formula	space group	case	functional	remark	energy of formation for net charge +1 with the electron chemical potential at the VBM [eV]
Y3AgSiSe7	P63	Sr on Ag's site, in the growth that favours it most	ML-r²SCAN+rVV10 with HSE06 band edges	further charges may be stable	0.89